Learned estimates of DFT results for materials that may not exist

## Nb2CBi (P63/mmc), (10-10) surface
ML-r²SCAN results
work function Φ: 3.91 eV

## SrZn(AsO4)(OH) (P2_12_12_1, No. 19)
ML-r²SCAN results
remark: without LO-TO splitting
maximum zone-center phonon frequency (no LO-TO splitting): 3464 cm-1

## CaGe4O9 (C2), S on O's site, in the growth that favours it most
ML-r2SCAN with HSE06 band edges results
remark: further charges may be stable
E_form (EF at midgap): 1.21 eV

## PbZrO3/KTaO3 heterojunction, (001) orientation, at the in-plane lattice constant of KTaO3
an ML model of a dielectric-dependent hybrid + spin-orbit coupling results
remark: this method failed a lab check
conduction-band offset (KTaO3 minus PbZrO3): -0.34 eV